Surrogate-model predictions for known or invented materials

CdMg2Te3 [P3121] / ML-r²SCAN / electronic dielectric permittivity ε_el (r2SCAN meta-GGA) 5.8